Surrogate-model predictions

La2O3 (P-3m1), O-site P with an adjacent O vacancy carrying total charge +3, hexagonal by ML-predicted HSE06 -> diffusion barrier 1.27 eV
Y3Al5O12 (Ia-3d), vacancy-mediated arsenic diffusion, garnet, on O's site, paired with a vacancy of O, charge -1 by ML-predicted r2SCAN -> hopping barrier for long-range diffusion 3.68 eV
ZnTe, substitutional Ge on the Zn sublattice diffusing with a Zn vacancy in charge state -2, zinc-blende by ML-predicted HSE06 -> rate-limiting migration barrier 1.64 eV
monoclinic ZrO2, +2 state of interstitial Re atoms by ML-predicted r2SCAN -> migration energy 3.19 eV
HfO2 (Pca21), Ag(i), q = +2, polar orthorhombic by ML-estimated HSE06 -> energy barrier for diffusion (excluding formation) 1.71 eV
GeO2, -1 state of interstitial Sb atoms, rutile by ML-predicted r2SCAN -> long-range migration barrier 0.98 eV
zinc-blende CdTe, Cd-site Sn with an adjacent Cd vacancy in charge state 0 by ML-predicted r2SCAN -> hopping barrier for long-range diffusion 1.48 eV
GaP, Ge_i, q = +2, zinc-blende by ML-r2SCAN -> energy barrier for diffusion (excluding formation) 1.38 eV